Crystal, Space group, Case, Functional, Remark, Result
a-Ge₁₇As₁₂Se₇₁, -, -, ML-r2SCAN+rVV10, a learned potential made the glass, formation energy -0.10 eV/atom
Ag₃Sb in contact with Ge(111), -, -, ML-r2SCAN with HSE06 band edges, this method failed a lab check, electron barrier height 0.64 eV
SrMg2Zn5Ga2O11, P-1, -, ML-HSE, -, ε_inf 3.43
Ca₄Cu₂SSi₂Te₄, Pma2, -, ML-r2SCAN+rVV10, -, hole effective mass 0.51 m_0
Zn(0001) on top of Si-terminated V₃Si(111), -, -, ML-r2SCAN+rVV10, this method failed a lab check, W_sep 2.65 J/m2
Ag₃Ca₂Pd, Cm, -, ML-r²SCAN, -, ΔEf -0.37 eV/atom
(11-1)-oriented CaGeLiN₃Sr surface, C2/m, -, ML-r²SCAN, -, valence band maximum below the vacuum level 3.00 eV
Mg₃P₄Rb₂Sn, Cm, -, ML-r2SCAN+rVV10, -, predicted Eg 0.52 eV
Bi₁₄O₂₄Se, P1, -, ML-r²SCAN, -, predicted Eg 3.00 eV
amorphous SiO₂/HfO₂ stack with an oxide layer whose cations are 50% lithium and 50% magnesium, -, -, ML-r²SCAN, a learned potential made the glass; this method failed a lab check; the HfO2 is largely crystalline, ΔVt -0.658 V
CsAuBr4, P21/c, -, ML-r2SCAN and r2SCAN+rVV10, -, εs 6.03
Ta3B4 on AlGaAs2(001), -, -, ML-r2SCAN with HSE06 band edges, this method failed a lab check, electron barrier height 0.92 eV
a-Si₁₈Sb₅₇Te₂₅, -, -, ML-r2SCAN+rVV10, a learned potential made the glass, density 5.46 g/cm3
AgPSc₃Zr, I-42m, -, ML-r²SCAN, -, ΔEf -0.63 eV/atom
InAlSb2, R3m, Ti on Al's site, ML-DD-RSH-CAM, further charges may be stable, charge-state transition level (1+/0) referenced to the VBM 0.01 eV
Li2PbThTe4, P2/m, -, ML-r2SCAN+rVV10, -, hole effective mass 0.54 m_0
"crystalline Mo₃WC₄ gate electrode on HfO₂, with 7 O/nm² at the interface", -, -, ML-r²SCAN, a learned potential made the glass; this method failed a lab check, eWF 4.55 eV
(01-12)-oriented Ni₄Pt₃ surface, R3, -, ML-r²SCAN, -, E_surf 1.94 J/m2
InMoO₆Sr₂, C2/c, -, ML-r2SCAN+U, -, effective mass of electrons 3.2 m_0
AsClLi₆O₅, F-43m, -, ML-r²SCAN, -, G 32.8 GPa
Ag₃Mg₂O₆Sb, P3₁12, -, ML-r2SCAN+rVV10, -, G 42.6 GPa
Ba2SnO4, I4/mmm, N on O's site, ML-r2SCAN with HSE06 band edges, further charges may be stable, charge-state transition level (0/1-) referenced to the VBM 2.21 eV
Ta7S9, P-4m2, -, ML-r2SCAN+rVV10, -, bulk elastic modulus 137 GPa
Gd8MnFe4Sc2GaO24, Cc, -, ML-r²SCAN, -, predicted Eg 0.88 eV